Estimates only: a machine-learned model predicted what each named method would give, and no value below is a calculation or measurement. Some random noise has been added.

The short answer is that the surrogate r2SCAN+rVV10 relaxed work of separation (impurity left on the energetically preferred surface) for a film of TiN(001) on ilmenite-type ZnTiO3(10-14) with an amount of S equivalent to 0.21 ML at the interface (remark: this method failed a lab check: a work of adhesion's change between two substrates) is about 0.3 J/m².
For the interface between Pb(001) and WO2(111) (tugarinovite structure) containing a sheet density of 1.2e15 N atoms per cm² (remark: not checked against measurements), the relaxed separation energy per unit area expected from surrogate r2SCAN is about 0.3 J/m2.
The interfacial work of separation obtained with surrogate r2SCAN for the Ba(110)/B-ended VB2(0001) (aluminium diboride structure) junction incorporating a sheet density of 8.0e14 F atoms per cm² (remark: not checked against measurements) is about 2.3 J/m².
Modelling Au(001) on B-ended aluminium diboride-type NbB2(0001) with H impurities at 1.0e15 cm⁻² between them (remark: this method has passed no lab check, and failed one on pairs that react) with surrogate r2SCAN+rVV10, one finds that the film-substrate work of separation (including relaxation, with the impurity remaining on the surface where it is more stable) is 1.1 J/m2.
Using surrogate r2SCAN+rVV10, we find that the relaxed film-substrate work of separation for the Pt(111)-on-baddeleyite-type ZrO2(001) interface carrying S at a coverage of 0.40 ML (remark: this method failed a lab check: a work of adhesion's change between two substrates) is 0.5 J/m2.
The surrogate r2SCAN number for the film-substrate work of separation (including relaxation, with the impurity remaining on the surface where it is more stable) of Co(0001) bonded to X2 oxyorthosilicate-type Y2SiO5(001) with Mg at a dose of 1.3e15 cm^-2 in between (remark: not checked against measurements) is 0.83 J/m².
When an overlayer of Os(0001) on B-ended ScB2(0001) (aluminium diboride structure) with 3/4 ML of F at the buried interface (remark: not checked against measurements) is treated with surrogate r2SCAN, the relaxed work of separation is 0.41 J/m2.
The entry for the Pt3Sn(111)/S-ended Ti2SC(0001) (211 MAX structure) boundary decorated with 4.3 atoms/nm² of N (remark: this method has passed no lab check, and failed one on pairs that react) records the surrogate r2SCAN+rVV10 work of adhesion (energy per area to part the interface into relaxed surfaces, leaving the impurity where the energy is lower) as 0.84 J/m2.
